Estimates from a network trained on simulations for materials that may not exist (not calculations).

formula, theory, remark, result
"junction between Al₀.₃₇₅Ga₀.₆₂₅As and Al₀.₂₅Ga₀.₇₅As, coherently strained to (001)-oriented Si₀.₁₅₆₂₅Ge₀.₈₄₃₇₅", ML-HSE06 + spin-orbit coupling, this method failed a lab check, valence-band edge of Al₀.₃₇₅Ga₀.₆₂₅As above that of Al₀.₂₅Ga₀.₇₅As -0.07 eV
In0.5Ga0.5P/Al0.3125Ga0.6875As on AlAs0.8125P0.1875(001), ML-HSE06 + spin-orbit coupling, this method failed a lab check, valence-band edge of In₀.₅Ga₀.₅P above that of Al₀.₃₁₂₅Ga₀.₆₈₇₅As -0.31 eV